Rough figures, taken from calculations and perturbed at random

1. NiSi, Ru_Ni + V_Ni complex, orthorhombic: approximate r2SCAN kinetic barrier to long-range diffusion (along [1 0 0]) 3.4 eV
2. zinc-blende GaP, Cd on the Ga sublattice directly beside Zn substituting for Ga: approximate HSE06 energy of the -1/-2 transition above the valence band top 0.13 eV